Surrogate-model predictions (not calculations).

Cr3Si contact on β-Ga2O3 (010) by ML-r²SCAN -> interface energy E_int 2.30 J m⁻²
ScNi2 contact on Si (111) by ML-r²SCAN -> interface energy E_int -0.47 J m⁻²
Ni2Ga3 on CdTe(110) by ML-r²SCAN -> interface energy E_int 1.10 J m⁻²
Sc3CoC4 on AlP(110) by ML-r²SCAN -> interface energy E_int 0.20 J m⁻²
Pd2B contact on AlGaSb2 (001) by ML-r²SCAN -> interface energy E_int 0.06 J m⁻²
VNi3 contact on AlN (10-10) by ML-r²SCAN -> interface energy E_int 2.46 J m⁻²
HfC contact on AlGaN2 (000-1) by ML-r²SCAN -> interface energy E_int -0.30 J m⁻²
La3Sn7 contact on ZnS (001) by ML-r²SCAN -> interface energy E_int -0.58 J m⁻²
RhGa contact on ZnO (0001) by ML-r²SCAN -> interface energy E_int 1.48 J m⁻²
TiSb2 contact on GaSb (110) by ML-r²SCAN -> interface energy E_int 0.90 J m⁻²
Re contact on Si (001) by ML-r²SCAN -> interface energy E_int 1.08 J m⁻²
PdSi contact on In2AsP (001) by ML-r²SCAN -> interface energy E_int 0.64 J m⁻²
Hf2Ga3 contact on GaSb (110) by ML-r²SCAN -> interface energy E_int 1.00 J m⁻²
AuSn contact on Si (110), with Be segregated at the interface by ML-r²SCAN -> interface energy E_int 0.76 J m⁻²
Zr2Rh on 4H-SiC(000-1) by ML-r²SCAN -> interface energy E_int 0.84 J m⁻²
GdSi2 contact on 6H-SiC (0001) by ML-r²SCAN -> interface energy E_int 1.52 J m⁻²
Sn contact on InAs (001) by ML-r²SCAN -> interface energy E_int 0.34 J m⁻²
TaRu contact on Ga2AsSb (110) by ML-r²SCAN -> interface energy E_int 0.38 J m⁻²
ScIn3 on In2AsP(001) by ML-r²SCAN -> interface energy E_int 0.19 J m⁻²
Nb3Ga2 contact on diamond (111) by ML-r²SCAN -> interface energy E_int 3.68 J m⁻²
HfC contact on InAs (110) by ML-r²SCAN -> interface energy E_int 0.76 J m⁻²
VNi2Ga on Si(111), with segregated Zn by ML-r²SCAN -> interface energy E_int 0.02 J m⁻²
Sc contact on AlAs (110) by ML-r²SCAN -> interface energy E_int -1.83 J m⁻²
ScPd3 on GaAs(110) by ML-r²SCAN -> interface energy E_int 0.43 J m⁻²
PdGe contact on BAs (001) by ML-r²SCAN -> interface energy E_int 0.80 J m⁻²
ZrRu contact on AlGaSb2 (110) by ML-r²SCAN -> interface energy E_int 0.57 J m⁻²
MgGa2 on Ge(111) by ML-r²SCAN -> interface energy E_int 0.47 J m⁻²
TiNi2Ga contact on CdTe (001) by ML-r²SCAN -> interface energy E_int 0.73 J m⁻²
V3Sb contact on GaAs (110) by ML-r²SCAN -> interface energy E_int 0.96 J m⁻²
Er3Si5 contact on N-terminated diamond (001) by ML-r²SCAN -> interface energy E_int 1.78 J m⁻²
ReSi contact on AlN (0001) by ML-r²SCAN -> interface energy E_int 2.33 J m⁻²
VB2 contact on InP (001) by ML-r²SCAN -> interface energy E_int 1.50 J m⁻²